Surrogate-model predictions

Compound  Symmetry  Case  Method  Result
Cu2O  -  +1 state of Mn on interstitial sites, cuprite  ML-estimated r2SCAN  diffusion barrier 0.61 eV
3C-SiC  -  H on Si moving with a neighbouring V_Si in charge state +1  ML-r2SCAN  long-range migration barrier 4.52 eV
BAs  F-43m  Ge in interstitial configuration in charge state 0, zinc-blende  ML-r2SCAN  migration barrier 1.52 eV
tetragonal ZrO2  -  interstitial As atom with charge +3  ML-estimated HSE06  rate-limiting migration barrier 1.99 eV
Y2O3  -  interstitial Hf [+4], bixbyite  ML-estimated r2SCAN  activation energy for migration 2.05 eV
Si  Fd-3m  C migration by the interstitial mechanism, diamond-cubic, charge -2  ML-estimated r2SCAN  kinetic barrier to long-range diffusion 0.57 eV
La2O3  P-3m1  Pd on interstitial sites [+2], hexagonal  ML-r2SCAN  migration enthalpy 1.56 eV
HfO2  -  -1 state of N on the O site paired with a O vacancy, monoclinic  ML-predicted HSE06  migration barrier 3.14 eV
LiTaO3  R3c  S_i^+2, rhombohedral  estimated HSE06  rate-limiting migration barrier 1.19 eV
CoSi2  -  Sn_Si–V_Si pair, fluorite-type  estimated r2SCAN  long-range migration barrier 2.15 eV
In0.5Ga0.5As, with In and Ga in alternate (001) planes (the real alloy is mostly random)  -  diffusing Fe interstitials in charge state 0  estimated HSE06  migration energy 0.4 eV
MgO  Fm-3m  arsenic migration by the vacancy mechanism, rock-salt, on Mg's site, paired with a vacancy of Mg, charge +1  ML-estimated r2SCAN  long-range migration barrier 3.02 eV
CdTe  -  Cd-site W with an adjacent Cd vacancy carrying total charge -1, zinc-blende  ML-predicted HSE06  migration barrier 1.75 eV
zinc-blende ZnS  -  Mo interstitial with charge +3  ML-estimated HSE06  migration barrier 1.44 eV
Si2N2O  -  Re interstitial with charge +2, orthorhombic  estimated r2SCAN  long-range migration barrier 0.93 eV
BN  F-43m  Re migration by the interstitial mechanism, zinc-blende, charge 0  ML-HSE06  energy barrier for diffusion (excluding formation) 1.71 eV